Surrogate-model predictions

estimated HSE06 gives As on O's site next to Zn on Ga's site in β-Ga2O3 (C2/m) (remark: shallow levels aren't counted) a transition level above valence band (0/-1) of 2.84 eV.